Machine-learning estimates, not calculations

{"compound": "rhombohedral RbYS2 (0001)/antifluorite Na2O (111) interface", "method": "ML-r2SCAN+rVV10", "work per unit area to separate the interface into two free surfaces [J/m2]": 0.27}
{"compound": "B1 CdO (100)/rhombohedral AgScO2 (01-12) interface", "method": "ML-r2SCAN+rVV10", "work per unit area to separate the interface into two free surfaces [J/m2]": 1.47}
{"compound": "hexagonal Hf2S (10-10)/orthorhombic ZrPtGe (001) interface", "method": "ML-r2SCAN+rVV10", "work per unit area to separate the interface into two free surfaces [J/m2]": 2.83}
{"compound": "α-Ta (110)/cubic Laves phase LuIr2 (111) interface", "method": "ML-r2SCAN+rVV10", "work per unit area to separate the interface into two free surfaces [J/m2]": 5.45}